Surrogate-model predictions

zinc blende ZnS [F4̄3m], Ga_{Zn}–Sᵢ; estimated HSE; binding energy (positive if they attract) (Fermi level at the valence band's top): -0.42 eV
alpha-Al₂O₃ [R3̄c], V_{Al}–V_{Al}; estimated HSE; binding energy (positive if they attract) (v_Al(-3) + v_Al(-3) → v_Al–v_Al(-6)): -2.18 eV
cubic diamond (C), Naᵢ–Niᵢ; surrogate HSE; binding energy (positive if they attract) (Na_i(+1) + Ni_i(-1) + e⁻ → Na_i–Ni_i(-1)): 2.09 eV
tetragonal rutile SnO₂, Ta_{Sn}–Feᵢ; ML-predicted HSE; binding energy (positive if they attract) (Fermi level at mid-gap): -0.57 eV
CuAu-I ordered InGaAs2 [P-4m2], Si on Ga's site next to Zr on In's site, an ordered alloy; surrogate HSE; binding energy (positive if they attract) (Fermi level at mid-gap): -0.27 eV
fluorite CaF₂, Lu_{Ca}–Na_{Ca}; surrogate HSE; binding energy (positive if they attract) (Lu_Ca(+1) + Na_Ca(-1) → Lu_Ca–Na_Ca(0)): 0.54 eV
bixbyite Sc₂O₃, Cd_{Sc}–V_{Sc}; ML-estimated HSE; binding energy (positive if they attract) (Fermi level at the conduction band's bottom): -0.64 eV
4H-SiC [P6₃mc], Cuᵢ–Oᵢ; ML-predicted HSE; binding energy (positive if they attract) (between neutral defects): 0.89 eV
wurtzite AlN, Ba_{Al}–C_{Al}; estimated HSE; binding energy (positive if they attract) (Ba_Al(-1) + C_Al(+1) → Ba_Al–C_Al(0)): 1.73 eV
Si-I, C_{Si}–K_{Si}; ML-HSE; binding energy (positive if they attract) (C_Si(0) + K_Si(-2) → C_Si–K_Si(-2)): 1.43 eV
2H-WS₂ [P6₃/mmc], As_{W}–V_{W}; ML-HSE; binding energy (positive if they attract) (As_W(-1) + v_W(-2) → As_W–v_W(-3)): -0.59 eV
β-Si₃N₄ [P6₃/m], La_{Si}–V_{N}; ML-predicted HSE; binding energy (positive if they attract) (Fermi level at the valence band's top): 3.22 eV
cubic Y₂O₃ [Ia3̄], Hᵢ–Mnᵢ; ML-predicted HSE; binding energy (positive if they attract) (H_i(+1) + Mn_i(+2) → H_i–Mn_i(+3)): -0.45 eV
zinc blende Si₀.₅Ge₀.₅, Ba_{Ge}–Ga_{Ge}, an ordered alloy; ML-predicted HSE; binding energy (positive if they attract) (Ba_Ge(0) + Ga_Ge(-1) → Ba_Ge–Ga_Ge(-1)): 0.42 eV
baddeleyite (ZrO₂), Se_{O}–Cuᵢ; ML-HSE; binding energy (positive if they attract) (Se_O(0) + Cu_i(+2) → Se_O–Cu_i(+2)): 0.43 eV
2H-MoS₂ [P6₃/mmc], Ba_{Mo}–Cuᵢ; ML-predicted HSE; binding energy (positive if they attract) (Fermi level at the valence band's top): 0.49 eV
wurtzite BeO [P63mc], Cu on Be's site next to a vacancy of O; surrogate HSE; binding energy (positive if they attract) (Cu_Be(-1) + v_O(+1) → Cu_Be–v_O(0)): 2.92 eV
hexagonal GaN, As_{N}–P_{Ga}; surrogate HSE; binding energy (positive if they attract) (between neutral defects): 1.09 eV
HfZrO4 [Pc], Ti on Hf's site next to interstitial Cu, an ordered alloy; ML-estimated HSE; binding energy (positive if they attract) (between neutral defects): 1.97 eV
h-BN, Cl_{N}–Mg_{B}; ML-HSE; binding energy (positive if they attract) (between neutral defects): 4.58 eV
monoclinic HfO2 [P21/c], Se on O's site next to Sn on Hf's site; ML-HSE; binding energy (positive if they attract) (Se_O(+6) + Sn_Hf(0) → Se_O–Sn_Hf(+6)): 0.3 eV
zinc blende GaSb [F4̄3m], B_{Ga}–Ta_{Ga}; estimated HSE; binding energy (positive if they attract) (B_Ga(0) + Ta_Ga(0) → B_Ga–Ta_Ga(0)): 0.04 eV
cubic BAs [F-43m], vacancy of As next to interstitial O; ML-HSE; binding energy (positive if they attract) (v_As(0) + O_i(0) → v_As–O_i(0)): 2.63 eV
monoclinic Ga₂O₃, C_{O}–W_{Ga}; ML-estimated HSE; binding energy (positive if they attract) (Fermi level at the host's own trapped hole's level): -3.31 eV
2H-WSe₂ [P6₃/mmc], Cl_{Se}–Sr_{W}; ML-estimated HSE; binding energy (positive if they attract) (between neutral defects): 2.26 eV
Si2N2O [Cmc21], Hf on Si's site next to P on Si's site; ML-predicted HSE; binding energy (positive if they attract) (between neutral defects): 0.82 eV
cubic In₂O₃, Ca_{In}–Mnᵢ; ML-predicted HSE; binding energy (positive if they attract) (Ca_In(-1) + Mn_i(+4) → Ca_In–Mn_i(+3)): 2.12 eV
InGaZnO4 [P2/m], Ge on Ga's site next to Sr on In's site, an ordered alloy; estimated HSE; binding energy (positive if they attract) (Ge_Ga(+1) + Sr_In(-1) → Ge_Ga–Sr_In(0)): 0.34 eV
alpha-SnO [P4/nmm], Na_{Sn}–Sn_{O}; ML-HSE; binding energy (positive if they attract) (Na_Sn(-1) + Sn_O(+4) + 2 h⁺ → Na_Sn–Sn_O(+5)): 2.78 eV
Ge-I, Pd_{Ge}–Mnᵢ; ML-predicted HSE; binding energy (positive if they attract) (between neutral defects): 1.57 eV
zinc blende CdTe [F4̄3m], Naᵢ–Oᵢ; surrogate HSE; binding energy (positive if they attract) (between neutral defects): 0.25 eV
zinc blende GaAs [F4̄3m], Al_{Ga}–V_{Ga}; ML-estimated HSE; binding energy (positive if they attract) (Al_Ga(0) + v_Ga(-1) → Al_Ga–v_Ga(-1)): 0.06 eV